Al4 H4 N3 Nb1 O2 [C2/c]
functional: ML-r2SCAN+rVV10
effective hole mass: 1.58 m_e

Br9 Cd2 Cs3 Ra1 [P-1]
functional: ML-r2SCAN+rVV10
effective hole mass: 2.40 m_e

Ba3 Ca1 Mg1 O5 [P2_1/c]
functional: ML-r2SCAN, averaged at 300 K, over all directions
average hole effective mass: 2.76 m_e

Ba2OsO5(OH) [P1]
functional: ML-r²SCAN
effective hole mass: 10.1 m_e

C2H7N3S [P2_1/c]
functional: ML-r2SCAN+rVV10
effective hole mass: 6.0 m_e

C16H30N2PtO10 [P-1]
functional: ML-r2SCAN+rVV10
effective hole mass: 14.2 m_e

Ba7 H10 O18 S2 [P-1]
functional: ML-r²SCAN
effective hole mass: 14.7 m_e

Ba1 K2 Se4 U1 [P2/m]
functional: ML-r2SCAN+rVV10
effective hole mass: 2.06 m_e

Au1 Cu3 S2 [P1]
functional: ML-r²SCAN
effective hole mass: 0.78 m_e

Cr3 Ge2 In3 S13 [Pna2_1]
functional: ML-r2SCAN+rVV10
effective hole mass: 5.3 m_e

C5H4FO3PSn [P21/c]
functional: ML-r2SCAN+rVV10
effective hole mass: 4.2 m_e

As2 Ni1 O7 [R-3]
functional: ML-r2SCAN+U
effective hole mass: 6.4 m_e

H4 N1 O4 P1 Zn1 [Pna2_1]
functional: ML-r²SCAN
effective hole mass: 7.1 m_e

Y2Ag3ScS6 [C2/m]
functional: ML-r²SCAN
effective hole mass: 0.68 m_e

Ag1 Rb1 Te3 U1 [Cc]
functional: ML-r2SCAN+rVV10
effective hole mass: 2.95 m_e

C13H10BrN3 [P2_1]
functional: ML-r2SCAN+rVV10
effective hole mass: 7.1 m_e

O12 Pu3 Sr5 [C2]
functional: ML-r2SCAN+U
effective hole mass: 13.4 m_e

Ca1 Ga2 Ge2 O8 [P2_1/c]
functional: ML-r²SCAN
effective hole mass: 13.3 m_e

Si1 Te4 Zn2 [I-42m]
functional: ML-r2SCAN+rVV10
effective hole mass: 0.54 m_e

Li3ErI6 [C2]
functional: ML-r2SCAN+rVV10
effective hole mass: 1.25 m_e

SrC2O4·H2O [P2_1/c]
functional: ML-r2SCAN+rVV10
effective hole mass: 7.6 m_e

Ho1 N1 O4 [I4_1/amd]
functional: ML-r²SCAN
effective hole mass: 3.4 m_e

Sc(NO3)3·5H2O [P-1]
functional: ML-r2SCAN+rVV10
effective hole mass: 29.8 m_e

Ag1 Cl4 Cs1 Cu2 [P4/ncc]
functional: ML-r2SCAN+rVV10
effective hole mass: 4.0 m_e

Cl10 Cs4 O1 Os2 [Pbca]
functional: ML-r2SCAN+rVV10
effective hole mass: 11.2 m_e

Cs1 O6 Sc1 Se2 [P6_3]
functional: ML-r2SCAN+rVV10
effective hole mass: 4.8 m_e

Cs6 S19 Sn1 Te6 Zn15 [P2_1/c]
functional: ML-r²SCAN
effective hole mass: 2.65 m_e

B7 Ca9 F2 Li5 S21 [P1]
functional: ML-r²SCAN
effective hole mass: 4.1 m_e

Rb1 Sr1 Te4 V1 [P2_1/m]
functional: ML-r2SCAN+rVV10
effective hole mass: 0.69 m_e

Cr2Sn2I6F7 [Pca21]
functional: ML-r2SCAN+U
effective hole mass: 1.34 m_e

Sb4O4BrF3 [Pm]
functional: ML-r2SCAN+rVV10
effective hole mass: 1.78 m_e

B1 Ca2 H1 N2 [Pnma]
functional: ML-r²SCAN
effective hole mass: 1.44 m_e